Estimates only: a machine-learned model predicted what each named method would give, and no value below is a calculation or measurement. Some random noise has been added.

Result for TiC(001) coated with RuAl(110), with 1.2e15 sulfur atoms per square centimetre at the boundary (remark: this method has passed no lab check, and failed one on pairs that react), ML-predicted r2SCAN+rVV10 level, relaxed work of separation (cost per unit area of detaching the film, with the impurity on the more favourable face): about 1.47 J m-2.
Modelling the Co(0001)/ThO2(111) junction incorporating 12.7 fluorine atoms per square nanometre (remark: not checked against measurements) with ML-predicted DFT-r2SCAN, one finds that the film-substrate work of separation (including relaxation, with the impurity remaining on the surface where it is more stable) is about 0.84 J m-2.
Result for the a-Ti0.8B0.2O1.63N0.18/SiGe(001) heterointerface hosting gold at an interstitial site (remark: an idealized interface; a learned potential made the glass), ML-predicted DFT-r2SCAN level, segregation energy per dopant atom: -1.1 eV.
ML-predicted DFT-r2SCAN puts the dopant segregation energy (positive if the dopant prefers the semiconductor interior to every interface site) for the Au2Ga (relaxed from COD 1510410)/Si(110) heterointerface hosting one ruthenium atom in an interstitial position (remark: an idealized interface) at -1.39 eV.
For the complex binding energy (positive if bound) for neutral defects for $\mathrm{Te_{F}}$-$\mathrm{Sc_{i}}$ in CaF$_2$ (Fm$\bar{3}$m, cubic), the ML-predicted DFT-HSE06 value is 5.5 eV.
According to ML-predicted DFT-r2SCAN, the relaxed work of separation (impurity left on the energetically preferred surface) for the Cu(111)/rutile-structured TiO2(110) stack with aluminum at a coverage of 0.57 ML between the layers (remark: not checked against measurements) equals about 1.7 J m-2.
For a defect pair of an Au atom occupying a Zn lattice site and a H atom occupying a Se lattice site in zinc-blende ZnSe, the complex binding energy for neutral defects (positive means attraction) expected from ML-predicted DFT-HSE06 is 1.7 eV.
Property: work of adhesion (energy per area to part the interface into relaxed surfaces, leaving the impurity where the energy is lower); system: the Zn(0001)/TaB(111) boundary decorated with an amount of hydrogen equivalent to 3/4 ML (remark: not checked against measurements); ML-predicted DFT-r2SCAN value: 0.7 J m-2.
